ML-r²SCAN gives TiAuGa (space group P63/mmc) a predicted VBM–CBM gap of 0.00 eV.

ML-HSE06 with spin–orbit coupling predicts that the ZnxCd1−xSe (x = 0.4375)/Si1−xGex (x = 0.65625) heterojunction, pseudomorphic on InP(001) (remark: this method failed a lab check) has a valence-band offset (first layer minus the second layer) of -1.24 eV.

ML-r²SCAN+rVV10 predicts that Fm-3m Fe3Si(111) on P3121 GeO2(10-11) (remark: this method failed a lab check) has a work of interfacial separation of 2.70 J/m².

ML-r²SCAN with hybrid band edges predicts that an Al2Zn2O5/In2AsP stack (remark: a learned potential made the glass; this method failed a lab check) has a conduction-band offset (insulator minus the semiconductor) of 1.82 eV.

ML-r²SCAN+rVV10 predicts that V and S on each other's sites in K2AgVS4 (space group Fddd) (charge: 0) has a formation energy of a pair of neighbouring anti-site defects of 5.41 eV.

ML-r²SCAN predicts that a CsSiBi(010) slab (space group Cmc21) has an ionisation energy of 2.53 eV.

ML-r²SCAN gives AgZn6Al17O32 (space group P-4m2) a predicted VBM–CBM gap of 2.80 eV.

ML-r²SCAN predicts that a TiSeS(110) slab (space group Imma) has a surface energy σ of 0.36 J/m².

ML-r²SCAN gives a pair of Al_La and La_Al antisite defects in La3Al (space group P63/mmc) (charge: 0) a formation energy of a pair of neighbouring anti-site defects of 1.12 eV.

ML-r²SCAN gives AcTh3Ru4 (space group P21/m) an E_form of -0.39 eV/atom.

ML-r²SCAN+rVV10 with HSE06 band edges gives CuAu (101) deposited on zircon-structured HfSiO4 (101) a Φ_Bn of 4.12 eV.

ML-r²SCAN gives Hf4Ga2CN (space group P-3m1) a plasma frequency of 3.92 eV.

ML-r²SCAN gives a Bi/BP (001) Schottky junction an interface energy E_int of 1.04 J/m².

ML-r²SCAN+rVV10 gives the hexagonal ZnO (0001)A/bcc W (111) interface (remark: this method failed a lab check) a work of interfacial separation of 4.08 J/m².

ML-HSE06 gives AgMgAlS3 (space group Cc) a high-frequency relative permittivity of 4.54.

ML-r²SCAN predicts that Ca2YIr7O16 (space group R3m) (remark: without LO-TO splitting) has a highest phonon wavenumber at q = 0 (without LO–TO splitting) of 679 cm^-1.